monolayer Sb2Te3 on CuZn(110) by ML-r²SCAN+rVV10 => unrelaxed work of separation W_sep 0.82 J m-2
In2TeO2 [Cc, No. 9], (150) surface by ML-r²SCAN => surface energy γ 0.44 J m-2
V2Pd8Ga [C2/m, No. 12], (20-1) surface by ML-r²SCAN => surface energy γ 1.71 J m-2
GaAs/SiGe (90.625% Ge) (substrate: GaAs(001)) by ML-HSE06 + SOC (remark: this method failed a lab check) => conduction band discontinuity ΔEc (positive if higher in Si0.09375Ge0.90625) 0.01 eV
non-crystalline Y0.4Si0.33Sr0.27O1.53 by an ML model of a learned potential => mass density 4.18 g/cc
BiNbO4 [C2/c, No. 15], one niobium and one bismuth atom with their lattice sites swapped, charge: 0 by ML-r²SCAN => site-exchange energy for two neighboring atoms 2.61 eV
RbCuTe2 [P21/c, No. 14], (110) surface, from the bulk band edges by ML-r²SCAN => ionisation energy 3.87 eV
TiCu3Ag6Pd17Pt [Cmmm, No. 65] by ML-r²SCAN => formation enthalpy -0.15 eV atom⁻¹